Approximate values from a learned model for real and hypothetical materials

[ML-r2SCAN+rVV10 on a learned potential's paths] Sr3GeO (Pm-3m), interstitial oxygen (O_i) diffusion, path: the easiest: migration barrier = 0.5 eV
[ML-r2SCAN on a learned potential's paths] CuHfP (P-62m), interstitial phosphorus (P_i) diffusion, path: the easiest: migration barrier = 1.0 eV
[ML-HSE06 on a learned potential's paths] Ba4OBr6 (P63mc), interstitial barium (Ba_i) diffusion, ion charge: 2, path: the easiest: migration barrier = 0.9 eV
[ML-r2SCAN on a learned potential's paths] ZrZnSb2 (Pmmn), Zr migration by the interstitial mechanism, path: the easiest: migration barrier = 1.0 eV
[ML-HSE06 on a learned potential's paths] MnSe (P63mc), Mn migration by the interstitial mechanism, charge: 2, path: the easiest: migration barrier = 0.8 eV
[ML-r2SCAN on a learned potential's paths] Ca10Al4Ru (Pnna), Ca migration by the interstitial mechanism, path: the easiest: migration barrier = 0.2 eV
[ML-r2SCAN on a learned potential's paths] Sn2AgGa2Y4 (P-6m2), interstitial tin (Sn_i) diffusion, path: the easiest: migration barrier = 0.6 eV
[ML-r2SCAN on a learned potential's paths] TlBa2Ga3Te2Se6 (P2/m), Te migration by the interstitial mechanism, charge: 1, path: the easiest: migration barrier = 0.4 eV
[ML-r2SCAN+U+rVV10 on a learned potential's paths] K3NaFeCl6 (C2/m), Na migration by the interstitial mechanism, charge: 1, path: the easiest: migration barrier = 0.4 eV
[ML-r2SCAN on a learned potential's paths] Sr2Al6SiNi3O16 (P-1), oxygen vacancy diffusion, ion charge: -2, path: the easiest: migration barrier = 0.9 eV
[ML-HSE06 on a learned potential's paths] Ti7Ba2O16 (R-3), barium vacancy diffusion, ion charge: 2, path: the easiest: migration barrier = 1.4 eV
[ML-HSE06 on a learned potential's paths] SiO4S (P21/c), oxygen vacancy diffusion, ion charge: 2, path: the easiest: migration barrier = 0.7 eV
[ML-HSE06 on a learned potential's paths] CsRbNb6O14 (C2/c), Cs migration by the vacancy mechanism, charge: 1, path: the easiest: migration barrier = 1.4 eV
[ML-r2SCAN on a learned potential's paths] AlBiO3 (Pnma), oxygen vacancy diffusion, ion charge: -2, path: the easiest: migration barrier = 0.6 eV
[ML-HSE06 on a learned potential's paths] Hf2Ga3Pb3SbO14 (P321), lead vacancy diffusion, ion charge: 2, path: the easiest: migration barrier = 1.9 eV
[ML-HSE06 on a learned potential's paths] C14H20N2NaO2P (Cc), O migration by the vacancy mechanism, charge: -2, path: the easiest: migration barrier = 1.2 eV
[ML-r2SCAN+U on a learned potential's paths] Sr2MnO4 (I41/acd), O migration by the vacancy mechanism, charge: -2, path: the easiest: migration barrier = 1.0 eV
[ML-r2SCAN on a learned potential's paths] GaTi4C3 (P63/mmc), gallium vacancy diffusion, path: the easiest: migration barrier = 0.9 eV
[ML-r2SCAN on a learned potential's paths] Y6Se2S3 (R-3m), sulfur vacancy diffusion, path: the easiest: migration barrier = 2.5 eV
[ML-r2SCAN on a learned potential's paths] Hf2ThO6 (C2/m), oxygen vacancy diffusion, ion charge: -2, path: the easiest: migration barrier = 0.7 eV
[ML-r2SCAN on a learned potential's paths] Ru4NbSc3 (I4/mmm), niobium vacancy diffusion, path: the easiest: migration barrier = 2.6 eV
[ML-HSE06 on a learned potential's paths] In2Sr3As4 (C2/c), strontium vacancy diffusion, ion charge: 2, path: the easiest: migration barrier = 0.9 eV
[ML-HSE06 on a learned potential's paths] Zn2GeS3 (Cc), interstitial zinc (Zn_i) diffusion, ion charge: 1, path: the easiest: migration barrier = 0.5 eV
[ML-r2SCAN on a learned potential's paths] Sc4C5 (P-4m2), scandium vacancy diffusion, path: the easiest: migration barrier = 1.7 eV
[ML-HSE06 on a learned potential's paths] SnCa2 (Fm-3m), interstitial calcium (Ca_i) diffusion, ion charge: 2, path: the easiest: migration barrier = 0.6 eV
[ML-HSE06 on a learned potential's paths] In2ZnGeO6 (R3), zinc vacancy diffusion, ion charge: 2, path: the easiest: migration barrier = 2.6 eV
[ML-r2SCAN on a learned potential's paths] TaAsO4 (I-4), oxygen vacancy diffusion, ion charge: -2, path: the easiest: migration barrier = 0.6 eV
[ML-r2SCAN on a learned potential's paths] Li2Pb2CuB4O10 (C2/c), O migration by the vacancy mechanism, charge: -2, path: the easiest: migration barrier = 0.8 eV
[ML-r2SCAN+U on a learned potential's paths] rutile-type ReO2, oxygen vacancy diffusion, path: the easiest: migration barrier = 2.5 eV
[ML-r2SCAN on a learned potential's paths] BiVO4 (I41/a), Bi migration by the vacancy mechanism, charge: 3, path: the easiest: migration barrier = 2.6 eV
[ML-r2SCAN+rVV10 on a learned potential's paths] GaCu2Sc3 (P-3m1), interstitial gallium (Ga_i) diffusion, path: the easiest: migration barrier = 0.5 eV
[ML-r2SCAN on a learned potential's paths] InO2 (C2/c), oxygen vacancy diffusion, ion charge: -2, path: the easiest: migration barrier = 0.8 eV